Crystal & Symmetry & System & Theory & Isochoric heat capacity [MJ/(m³ K)] \\
\hline
Sr2(CO2)S2 & C2/m & calculated at 300 K & ML-r²SCAN & 1.65 \\
Fr2NaLaCl6 & Fm-3m & calculated at 300 K & ML-r2SCAN+rVV10 & 1.25 \\
CaMgCdHgSe4 & P1 & calculated at 300 K & ML-r²SCAN & 1.34 \\
K2MoO2S2 & C2/c & calculated at 300 K & ML-r2SCAN+rVV10 & 1.57 \\
LaScSe3 & Pnma & calculated at 300 K & ML-r2SCAN+rVV10 & 1.58 \\
Ce7Cu2O16 & Fddd & calculated at 300 K & ML-r2SCAN+U & 2.59 \\
TbNb2IS6 & C2/c & at 300 K & ML-r²SCAN & 1.45 \\
RbMnCdBiS4 & P4/mnc & calculated at 300 K & ML-r2SCAN+rVV10 & 1.52 \\
Rb2AgTe3MoAsS & P6_3mc & calculated at 300 K & ML-r2SCAN+rVV10 & 1.30 \\
AgGa5Te4S4 & P-42m & calculated at 300 K & ML-r²SCAN & 1.46 \\
YBiAs2O8 & I-4m2 & calculated at 300 K & ML-r²SCAN & 2.28 \\
Pr7TeRu2O18 & Cc & calculated at 300 K & ML-r²SCAN & 2.34 \\
LiW3O8 & C2/m & calculated at 300 K & ML-r2SCAN+U & 2.68 \\
LaY3ScIn3O12 & Pnn2 & calculated at 300 K & ML-r²SCAN & 2.55 \\
PbHf2O5 & Cmcm & calculated at 300 K & ML-r2SCAN+U & 2.24 \\
CuP2O6 & C2/c & calculated at 300 K & ML-r²SCAN & 2.16 \\
Mn3VO4 & Cmmm & calculated at 300 K & ML-r2SCAN+U & 3.17 \\
SrZnAsCl & P4/nmm & at 300 K & ML-r²SCAN & 1.69 \\
Ag2CdGeTe2Se2 & C2 & at 300 K & ML-r²SCAN & 1.37 \\
VGa11Si2O23 & P1 & at 300 K & ML-r²SCAN & 2.65 \\
CaHf4(AsO4)6 & R-3 & at 300 K & ML-r²SCAN & 1.94 \\
GeMnIn4S8 & R3m & calculated at 300 K & ML-r²SCAN & 1.72 \\
MnGa2SeO3 & P1 & calculated at 300 K & ML-r²SCAN & 2.13 \\
BaZr3O4F6 & Fm-3m & at 300 K & ML-r²SCAN & 2.74 \\